# Properties predicted by machine learning (not calculations)

Within ML-r²SCAN, Pd5MgAs2 [Immm] is found to have a resistivity–mean free path product along the best axis of 14.0 ×10⁻¹⁶ Ω m². InMg2La [Pmma] was studied in ML-r²SCAN, where its resistivity–mean free path product along the best axis equals 25.2 ×10⁻¹⁶ Ω m².